Surrogate-model predictions.

When orthorhombic Co4NaFr3O8 (space group Cmc21) is calculated with ML-HSE06, the formation energy is -1.32 eV per atom.
We ran ML-r²SCAN on tetragonal Zn2SrBaF8 (space group I-4) and found that its formation energy is -3.37 eV per atom.
When hexagonal Fe6Mn2K9Br32 (space group P-6) is calculated with ML-r²SCAN+U+rVV10, the formation energy is -1.22 eV per atom.
We ran ML-r²SCAN on tetragonal Zn5Zr2Sc (space group I4/mmm) and found that its formation energy is -0.30 eV per atom.
We ran ML-r²SCAN+rVV10 on rhombohedral Sc5GeTe4 (space group R-3m) and found that its formation energy is -1.29 eV per atom.
When RbBeBr3 (space group C2/m) is calculated with ML-r²SCAN+rVV10, the formation energy is -1.55 eV per atom.
We ran ML-r²SCAN+rVV10 on tetragonal NdKCl4 (space group P4/mmm) and found that its formation energy is -2.61 eV per atom.
We ran ML-r²SCAN+rVV10 on orthorhombic InSiGe2Te2S4 (space group Cmc21) and found that its formation energy is -0.36 eV per atom.